# Values estimated by a neural network for real and hypothetical materials (not calculations)

## O1 Sc3 Zn1 (Pm3̄m, #221)
ML-r²SCAN results
hydrostatic bulk modulus: 109 GPa

## junction between aluminum arsenide and Ga₀.₅Al₀.₅As (substrate: In₀.₃₇₅Al₀.₆₂₅As(001))
ML-HSE06 with spin–orbit coupling results
predicted first layer's gap: 1.73 eV

## Ba1 Ca2 In4 La1 (R3̄m, #166)
ML-r²SCAN results
resistivity times mean free path: 19.3 ×10⁻¹⁶ Ω m²

## Cd1 La3 Ni7 Si6 Tm1 (P1̄, #2)
ML-r²SCAN results
elastic constant (C66): 49.4 GPa

## In3 Pt1 Rh2 Y3 (P6̄2m, #189)
ML-r²SCAN results
cohesive energy: 4.92 eV/atom

## RaTm2O4 (Cmcm)
ML-r²SCAN results
strongest infrared line's intensity: 1807 km/mol

## Mg1 O3 Ti1 (R3̄, #148)
ML-HSE06 results
electronic polarisability: 6.13 Å³ per formula unit

## Ag2BeSnSe4 (I-4), Ga on Sn's site, in the growth that favours it most
ML-r²SCAN with HSE06 band edges results
remark: further charges may be stable
formation energy with Fermi level at valence band top (charge -1): 0.90 eV

## C4 Hf1 In4 (P3̄m1, #164)
ML-r²SCAN results
reflectance (450 nm): 34.4 %

## Cd1 Na2 S2 Si1 Te2 (C2, #5)
ML-r²SCAN results
vibrational free energy (50 K): 30.0 meV/atom

## Ba3 H2 O6 Si2 (P3, #143)
ML-r²SCAN+rVV10 and r²SCAN results
highest polar longitudinal frequency: 1448 cm-1

## Ce1 Cl9 Cs3 Rb2 (P1̄, #2)
ML-r²SCAN+rVV10 shifted to the HSE06 gap results
refractive index at 589 nm (along c): 1.70

## Mg12 Sr1 Zn5 (Immm, #71)
ML-r²SCAN results
interband ε2 (3 eV): 5.67

## Co3 I21 Na16 (Cmcm, #63)
ML-r²SCAN with spin–orbit coupling results
r2SCAN gap with the coupling: 1.76 eV

## Cu1 In1 O8 W2 (P1̄, #2)
ML-r²SCAN results
highest phonon frequency: 933 cm-1

## Fe2 S5 Sb1 Sc1 (P1, #1)
ML-r²SCAN+rVV10 results
Young's modulus: 62 GPa